ML-r2SCAN predicts that Hg2LiBe2F7 (P-421m) has a hydrostatic bulk modulus of 42 GPa.

ML-r2SCAN gives Mg$_3$Ti$_6$AlCo$_2$Ag (P1) a hydrostatic bulk modulus of 98 GPa.

ML-r2SCAN gives Ca$_3$GeO$_5$ (P2$_1$) a hydrostatic bulk modulus of 84 GPa.

ML-r2SCAN predicts that Zr$_3$Sn$_2$S$_8$ (C2/m) has a hydrostatic bulk modulus of 38 GPa.

ML-r2SCAN gives Ca$_3$La$_7$Ag$_8$Sn$_{12}$Pd$_{28}$ (R$\bar{3}$m) a hydrostatic bulk modulus of 101 GPa.

ML-r2SCAN gives Na$_3$InHf$_2$O$_9$ (P$\bar{3}$m1) a hydrostatic bulk modulus of 135 GPa.

ML-r²SCAN+U gives Sr$_2$WO$_4$ (Pbca) a hydrostatic bulk modulus of 131 GPa.

ML-r²SCAN+rVV10 gives Hg3CaTe4 (P-43m) a hydrostatic bulk modulus of 37 GPa.

ML-r2SCAN gives ordered Si$_{0.25}$Sn$_{0.75}$Mo$_2$O$_7$ (P4mm) a hydrostatic bulk modulus of 77 GPa.

ML-r²SCAN+rVV10 gives BaYAuTe$_2$Po (Cmcm) a hydrostatic bulk modulus of 40 GPa.

ML-r2SCAN predicts that V$_2$Ni$_3$Ge$_{14}$ (P3$_1$21) has a hydrostatic bulk modulus of 101 GPa.

ML-r2SCAN gives SrAu$_4$Ga$_2$Al$_4$ (R$\bar{3}$m) a hydrostatic bulk modulus of 85 GPa.